Learned estimates of DFT results for possibly hypothetical materials (not calculations):

BaTi0.5Ge0.5O3/Ba0.5Pb0.5TiO3 heterojunction, (001) orientation, at the in-plane lattice constant of LaScO3 / an ML model of a dielectric-dependent hybrid with spin–orbit coupling (remark: this method failed a lab check) / valence band offset of BaTi0.5Ge0.5O3 with respect to Ba0.5Pb0.5TiO3 -0.60 eV
PbZr0.75Sn0.25O3/Ba0.5Sr0.5Zr0.75Sn0.25O3 heterojunction, (001) orientation, at the in-plane lattice constant of BaTiO3 / an ML model of a dielectric-dependent hybrid with spin–orbit coupling (remark: this method failed a lab check) / valence band offset of PbZr0.75Sn0.25O3 with respect to Ba0.5Sr0.5Zr0.75Sn0.25O3 1.24 eV
β-(Al0.125Ga0.875)2O3/β-Al0.5In0.5GaO3 heterojunction, (001) orientation, at the in-plane lattice constant of β-Al0.5In0.25Ga1.25O3 / an ML model of a dielectric-dependent hybrid with spin–orbit coupling (remark: this method failed a lab check) / valence band offset of β-Al0.25Ga1.75O3 with respect to β-Al0.5In0.5GaO3 -0.19 eV
β-Al0.75In0.25GaO3/β-Al0.75Ga1.25O3 on β-In0.25Ga1.75O3(010) / an ML model of a dielectric-dependent hybrid with spin–orbit coupling (remark: this method failed a lab check) / valence band offset of β-Al0.75In0.25GaO3 with respect to β-Al0.75Ga1.25O3 -0.02 eV
SrSnO3/LaAl0.5Y0.5O3 heterojunction, (001) orientation, at the in-plane lattice constant of KTaO3 / an ML model of a dielectric-dependent hybrid with spin–orbit coupling (remark: this method failed a lab check) / valence band offset of SrSnO3 with respect to LaAl0.5Y0.5O3 -0.69 eV
Sr0.5Pb0.5Zr0.25Ti0.75O3/NaSbO3 heterojunction, (001) orientation, at the in-plane lattice constant of SrZr0.5Sn0.5O3 / an ML model of a dielectric-dependent hybrid with spin–orbit coupling (remark: this method failed a lab check) / valence band offset of Sr0.5Pb0.5Zr0.25Ti0.75O3 with respect to NaSbO3 1.33 eV
SrHf0.5Sn0.5O3/Sr0.5Pb0.5Sn0.5Ti0.5O3 heterojunction, (001) orientation, at the in-plane lattice constant of KSbO3 / an ML model of a dielectric-dependent hybrid with spin–orbit coupling (remark: this method failed a lab check) / valence band offset of SrHf0.5Sn0.5O3 with respect to Sr0.5Pb0.5Sn0.5Ti0.5O3 -1.39 eV
La0.5Bi0.5Al0.5Sc0.5O3/CaZrO3 on Ba0.5Sr0.5ZrO3(001) / an ML model of a dielectric-dependent hybrid with spin–orbit coupling (remark: this method failed a lab check) / valence band offset of La0.5Bi0.5Al0.5Sc0.5O3 with respect to CaZrO3 0.86 eV